ML estimates for known or invented materials

When Ni2LaSb2 in P4/nmm, No. 129 is calculated with ML-r2SCAN meta-GGA, the (ρλ)_max (worst transport axis) is 31.0 ×10⁻¹⁶ Ω m².

We ran ML-r2SCAN meta-GGA on Sc2Ag9Ba in R-3m, No. 166 and found that its (ρλ)_max (worst transport axis) is 19.5 ×10⁻¹⁶ Ω m².

We ran ML-r2SCAN meta-GGA on Sr3CoGe4Rh in R-3, No. 148 and found that its (ρλ)_max (worst transport axis) is 73 ×10⁻¹⁶ Ω m².

When BiCr2Hf in P4/mmm, No. 123 is calculated with ML-r2SCAN meta-GGA, the (ρλ)_max (worst transport axis) is 36.6 ×10⁻¹⁶ Ω m².

When IrNb3S8 in C2/c is calculated with ML-r2SCAN+rVV10, the (ρλ)_max (worst transport axis) is 217 ×10⁻¹⁶ Ω m².

When In3Cu3Sr in P42/mnm, No. 136 is calculated with ML-r2SCAN meta-GGA, the (ρλ)_max (worst transport axis) is 19.5 ×10⁻¹⁶ Ω m².

When C2NiAl3 in R-3m is calculated with ML-r2SCAN meta-GGA, the (ρλ)_max (worst transport axis) is 67 ×10⁻¹⁶ Ω m².

We ran ML-r2SCAN meta-GGA on MgZnBi6 in Cmmm and found that its (ρλ)_max (worst transport axis) is 17.6 ×10⁻¹⁶ Ω m².

We ran ML-r2SCAN meta-GGA on Cu9Na2Sr3 in Immm, No. 71 and found that its (ρλ)_max (worst transport axis) is 26.3 ×10⁻¹⁶ Ω m².

We ran ML-r2SCAN meta-GGA on Co2SrAs2 in P4/nmm, No. 129 and found that its (ρλ)_max (worst transport axis) is 54 ×10⁻¹⁶ Ω m².

We ran ML-r2SCAN+U on TiFeBa2O6 in P4/mmm, No. 123 and found that its (ρλ)_max (worst transport axis) is 93 ×10⁻¹⁶ Ω m².

We ran ML-r2SCAN meta-GGA on Fe7As in I4/mmm, No. 139 and found that its (ρλ)_max (worst transport axis) is 16.6 ×10⁻¹⁶ Ω m².

When Cr2AuSc in P4/mmm, No. 123 is calculated with ML-r2SCAN meta-GGA, the (ρλ)_max (worst transport axis) is 21.2 ×10⁻¹⁶ Ω m².

When Ag3Nb3MgRbO8 in P4mm, No. 99 is calculated with ML-r2SCAN meta-GGA, the (ρλ)_max (worst transport axis) is 342 ×10⁻¹⁶ Ω m².

When WY2C2 in P42/mnm, No. 136 is calculated with ML-r2SCAN meta-GGA, the (ρλ)_max (worst transport axis) is 37.7 ×10⁻¹⁶ Ω m².

When VTiCoNi in Pmmm is calculated with ML-r2SCAN meta-GGA, the (ρλ)_max (worst transport axis) is 13.7 ×10⁻¹⁶ Ω m².